Estimates, from a fitted model

# ML-estimated formation energy [eV/atom]; ML-estimated volume per atom [Å³/atom]
Hf5Th2Ni4P7 -1.31 16.57
U2GeH4O10 -2.24 12.77
strontium plutonate -3.45 15.48
plutonium germanide (PuGe) -0.74 23.1
calcium uranium iron sulfide (CaUFe6S13) -0.87 19.23
NpPO -2.39 15.86
Sc-Pt-U compound ScPt2U -0.97 19.83